Surrogate-model predictions

compound & method & remark & result \\
\hline
β-W(111) on top of cubic V$_3$Sn(111) & ML-estimated r²SCAN+rVV10 & - & separation work 6.25 J m-2 \\
D03 Fe$_3$Al(100) on top of trigonal Ge$_2$As$_2$Te$_5$(0001) & ML-estimated r²SCAN+rVV10 & this method failed a lab check: work of separation & separation work 1.74 J m-2 \\
monoclinic Co$_2$Al$_9$(101) on top of zinc-blende AlSb(110) & ML-estimated r²SCAN+rVV10 & this method failed a lab check: work of separation & separation work 1.57 J m-2 \\
C49 ZrSi$_2$(021) on top of zinc-blende BeTe(110) & ML-estimated r²SCAN+rVV10 & this method failed a lab check: work of separation & separation work 0.72 J m-2 \\
C15 MgCu$_2$(100) on top of orthorhombic TiSi(110) & ML-estimated r²SCAN+rVV10 & - & separation work 2.55 J m-2 \\
cubic LaZn(100) on top of cementite-type Cr$_3$C(011) & ML-estimated r²SCAN+rVV10 & - & separation work 3.42 J m-2 \\
P4/mmm MnGa(001) on Cmcm CaPtO3(010) & ML-estimated r²SCAN+rVV10 & this method failed a lab check: work of separation & separation work 4.43 J m-2 \\
trigonal MgBr$_2$(0001) on top of cubic RuSi(100) & ML-estimated r²SCAN+rVV10 & - & separation work 0.42 J m-2 \\
orthorhombic IrSi(010) on top of ε-GaSe(0001) & ML-estimated r²SCAN+rVV10 & this method failed a lab check: work of separation & separation work 0.62 J m-2 \\
interface between Pb(001) and Mo$_2$N(101) & ML-estimated r²SCAN+rVV10 & this method has passed no lab check, and failed one on pairs that react & ideal work of separation (W$_{sep}$) 1.67 J m-2 \\
bcc Nb(110) on top of tetragonal CoPt(100) & ML-estimated r²SCAN+rVV10 & - & separation work 5.24 J m-2 \\
fcc Au(110) on top of tetragonal Sr$_2$TiO$_4$(110) & ML-estimated r²SCAN+rVV10 & this method failed a lab check: work of separation & separation work 0.82 J m-2 \\